Values estimated by a neural network for known or invented materials

- triclinic Se20H17NO8S2 (space group P1): ML-r2SCAN+rVV10 shifted to the HSE06 gap direct absorption at 589 nm 0.0 per μm
- CsRb2LiBr4 (space group Cmcm): ML-r2SCAN+rVV10 shifted to the HSE06 gap direct absorption at 589 nm 0.0 per μm
- monoclinic Cd2BeTe3 (space group P2_1/c): ML-r2SCAN+rVV10 shifted to the HSE06 gap direct absorption at 589 nm 0.2 per μm
- Ba2YGdO5 (space group P21/c): ML-r2SCAN shifted to the HSE06 gap direct absorption at 589 nm 0.0 per μm